Predictions of a model fitted to DFT for possibly hypothetical materials.

| Crystal | Symmetry | System | Theory | Result |
|---|---|---|---|---|
| Bi₇HfSe₇Y₁₃ | P1̄ | (120) facet | ML-r²SCAN | carbon adsorption energy calculated with the r²SCAN functional 2.6 eV |
| S₁₁Sc₉ | P6₃/m | (101̄0) facet | ML-RPBE | RPBE ΔE_ads(*N) -1.2 eV |
| Hf₂InN | R3̄m | (0001) facet | ML-RPBE | RPBE ΔE_ads(*C) 1.1 eV |
| AuCa₃PdSb₆Sr₃ | C2/c | (113̄) facet | an ML model of the study of adsorption in HSE06+D4 (starting from r2SCAN's structures) | ΔE_ads of H (HSE06-D4) -0.3 eV |
| Al₂CoMn | P4/mmm | (102) facet | an ML model of the study of adsorption in HSE06+D4 (starting from r2SCAN+rVV10's structures) | ΔE_ads of O (HSE06-D4) -1.3 eV |
| AuPt₂Zr | I4/mmm | (301) facet | an ML model of the study of adsorption in HSE06 (starting from r2SCAN's structures) | adsorption energy E_ads of OH calculated with the HSE06 hybrid functional -0.9 eV |
| LaPtTe | C2/m | (311̄) facet | ML-r²SCAN | hydrogen adsorption energy calculated with the r²SCAN functional -0.3 eV |
| MnPSn | Fdd2 | (010) facet | an ML model of the study of adsorption in HSE06 (starting from r2SCAN's structures) | sulfur adsorption energy calculated with the HSE06 hybrid functional -0.8 eV |
| MgTi₄ | I4/m | (121) facet | ML-r²SCAN | fluorine adsorption energy calculated with the r²SCAN functional -2.9 eV |
| Ca₆O₉Si₂Te | Fm3̄m | (331) facet | an ML model of the study of adsorption in HSE06 (starting from r2SCAN's structures) | fluorine adsorption energy calculated with the HSE06 hybrid functional -1.9 eV |
| HfSiTe₃ | R3̄ | (213̄1) facet | ML-RPBE | RPBE ΔE_ads(*H) 0.2 eV |
| Ni4Ge3Si | P21/m | (012) surface | ML-RPBE | RPBE ΔE_ads(*H) -0.4 eV |
| FeIrMnSi | Pmmn | (001) facet | ML-RPBE | RPBE ΔE_ads(*N) -0.5 eV |
| BaN₃V | P2₁/m | (012) facet | an ML model of the study of adsorption in HSE06 (starting from r2SCAN's structures) | hydrogen adsorption energy calculated with the HSE06 hybrid functional -0.9 eV |
| Ba₇O₁₅Ta₃ | P1 | (110) facet | an ML model of the study of adsorption in HSE06 (starting from r2SCAN's structures) | fluorine adsorption energy calculated with the HSE06 hybrid functional -0.1 eV |
| Ca₃O₁₂Rb₂ThTi₃ | P4̄ | (101) facet | ML-r²SCAN | sulfur adsorption energy calculated with the r²SCAN functional -0.4 eV |
| Co₄LiNi₄ | C2/m | (111) facet | ML-RPBE | RPBE ΔE_ads(*O) -0.4 eV |
| Ir (iridium) | Fm3̄m | (111) facet | ML-RPBE | RPBE ΔE_ads(*C) 1.8 eV |
| Mo3AlN | Pm-3m | (111) surface | ML-RPBE | RPBE ΔE_ads(*H) -0.6 eV |
| Zr3InC | Pm-3m | (100) surface | ML-RPBE | RPBE E_ad(OOH) 1.9 eV |
| Au₂Fe₃MgTe₁₂ | P2/m | (100) facet | ML-RPBE | RPBE ΔE_ads(*H) 0.2 eV |
| CNb₃Ni | Cmcm | (110) facet | an ML model of the study of adsorption in HSE06 (starting from r2SCAN's structures) | hydrogen adsorption energy calculated with the HSE06 hybrid functional -1.1 eV |
| AsCoCu | P4/nmm | (102) facet | an ML model of the study of adsorption in HSE06 (starting from r2SCAN+rVV10's structures) | adsorption energy E_ads of HCOO calculated with the HSE06 hybrid functional -1.3 eV |
| AuCuO₂Se₂SiZn | P2₁ | (101̄) facet | an ML model of the study of adsorption in HSE06 (starting from r2SCAN's structures) | adsorption energy E_ads of OH calculated with the HSE06 hybrid functional 0.8 eV |
| N₉Ta₇ | C2/m | (601̄) facet | an ML model of the study of adsorption in HSE06+D4 (starting from r2SCAN's structures) | HSE06-D4 adsorption energy of CO -1.2 eV |
| Fe5InB4 | Pmmm | (010) surface | ML-RPBE | RPBE ΔE_ads(*O) 0.2 eV |
| BeZnTe2 | I-42d | (110) surface | an ML model of the study of adsorption in HSE06 (starting from r2SCAN's structures) | sulfur adsorption energy calculated with the HSE06 hybrid functional 0.4 eV |
| BiC₄Mo₆ | Cmcm | (130) facet | ML-RPBE | RPBE ΔE_ads(*H) -0.6 eV |
| AlBO₃ (aluminium orthoborate) | R3̄c | (0001) facet | an ML model of the study of adsorption in HSE06 (starting from r2SCAN's structures) | adsorption energy E_ads of H₂O calculated with the HSE06 hybrid functional -1.1 eV |
| Mg₂Pd₃Rh | P4/mmm | (001) facet | ML-RPBE | RPBE ΔE_ads(*N) 0.6 eV |
| Zr4Ge4Ir3As | P4mm | (001) surface | ML-RPBE | RPBE ΔE_ads(*C) 2.8 eV |